Estimated by a model fitted to DFT

According to ML-estimated HSE06, the Be_Hf-Mn_i pair in monoclinic HfO2 [P21/c] has a binding energy of the -3 complex of 0.54 eV. At the estimated HSE06 level, a nearest-neighbor pair of a Cu atom at an interstitial site and N replacing a C atom in 3C-SiC [F-43m] shows a binding energy (positive if they attract) (N_C(+1) + Cu_i(+1) → N_C–Cu_i(+2)) of -0.47 eV. At the surrogate HSE06 level, the Ge_Si-Zr_Si complex in c-Si shows a binding energy of the complex formed via Ge_Si(0) + Zr_Si(0) → Ge_Si–Zr_Si(0) of 0.08 eV. According to surrogate HSE06, C on N's site next to interstitial Fe in wurtzite AlN has a binding energy of the pair in charge state +3 of 1.27 eV. At the ML-estimated HSE06 level, F at an interstitial site and Sn substituting for Al on neighbouring sites in α-Al2O3 shows a fixed-charge binding energy for Sn_Al(-1) + F_i(-1) → Sn_Al–F_i(-2) of 0.16 eV. At the ML-predicted HSE06 level, a single Br atom replacing O in the first coordination shell of a single B atom replacing Zr in zircon (ZrSiO4) shows an energy gain upon B_Zr(0) + Br_O(+1) → B_Zr–Br_O(+1) of 1.86 eV. At the ML-HSE06 level, Sr substituting for B and the N_i defect side by side in cubic BAs [F-43m] shows a binding energy (positive if they attract) (between neutral defects) of 1.14 eV. At the surrogate HSE06 level, the Sc_Hf-Zr_O complex in HfZrO4 [Pc] (an ordered alloy) shows a binding energy (positive if they attract) (Sc_Hf(-1) + Zr_O(0) → Sc_Hf–Zr_O(-1)) of 0.47 eV.